crystal, symmetry, functional, m_h* (DOS) [m₀]
Sr₂TaO(PO₄)₂I, P2₁, ML-r2SCAN, 7
K₂SrZn₂S₄, C2/m, ML-r²SCAN+rVV10, 2.8
NaKSeO₃, P3̄m1, ML-r2SCAN, 9
MgAlON, Pca2₁, ML-r2SCAN, 3.9